Machine-learning estimates, not calculations

| Crystal | Functional | Remark | Interface separation energy [J m-2] |
|---|---|---|---|
| cubic YSe(100)/tetragonal AgAlSe2(110) | ML-estimated r2SCAN+rVV10 | this method failed a lab check: work of separation | 0.9 |